Machine-learning estimates for real and hypothetical materials.

formula & method & remark & mass density (ρ) [g cm⁻³] \\
\hline
amorphous Fe86Si8B3Zr3 & ML-r2SCAN meta-GGA & a learned potential made the glass & 7.32 \\
melt-quenched amorphous zinc indium gallium tin oxide (Zn$_{0.64}$In$_{0.21}$Ga$_{0.09}$Sn$_{0.06}$O$_{1.21}$) & ML-r2SCAN+rVV10 & a learned potential made the glass & 5.98 \\
amorphous Cr30Se70 & ML-r2SCAN+rVV10 & a learned potential made the glass & 4.70 \\
amorphous Al76Sr13La11 oxynitride with 36% N & ML-r2SCAN+rVV10 & a learned potential made the glass & 3.80 \\
a-Fe-B-W (26 at.% B and 7 at.% W, balance Fe) & ML-r2SCAN meta-GGA & a learned potential made the glass & 8.49 \\
amorphous Sn42Sb33In14Al11 oxide & ML-r2SCAN+rVV10 & a learned potential made the glass & 6.13 \\
melt-quenched amorphous (Si$_{0.59}$Hf$_{0.41}$)O$_{2}$ & ML-r2SCAN+rVV10 & a learned potential made the glass & 4.85 \\
a-W-P-Au (28 at.% P and 20 at.% Au, balance W) & ML-r2SCAN meta-GGA & a learned potential made the glass & 14.84 \\
melt-quenched amorphous Se-As-Ge (34 at.% As and 12 at.% Ge, balance Se) & ML-r2SCAN+rVV10 & a learned potential made the glass & 4.35 \\
melt-quenched amorphous Se-Ga-Ge-Te (42 at.% Ga, 8 at.% Ge and 6 at.% Te, balance Se) & ML-r2SCAN+rVV10 & a learned potential made the glass & 4.98 \\
melt-quenched amorphous Hf$_{27.2}$La$_{6.4}$Zr$_{4.2}$O$_{41.7}$N$_{20.5}$ & ML-r2SCAN+rVV10 & a learned potential made the glass & 8.69 \\
amorphous N81P11Ti8 & ML-r2SCAN meta-GGA & a learned potential made the glass & 3.17 \\